cubic Li2S(110) covered by rhombohedral LaAlO3(01-12), coincidence cell 2
functional: ML-r²SCAN+rVV10 with HSE06 band edges
valence-band offset (LaAlO3 minus Li2S): -0.79 eV